Machine-learning estimates, not calculations

At the surrogate r2SCAN+rVV10 level, Y(0001) in contact with Ti-terminated Ti5Si3(10−11) (Mn5Si3 structure) (remark: this method has passed no lab check, and failed one on pairs that react) shows an ideal work of separation (W_sep) of 2.84 J m-2. At the surrogate r2SCAN+rVV10 level, LuMg(100) on a PdHg(110) substrate shows a separation work of 2.94 J m-2.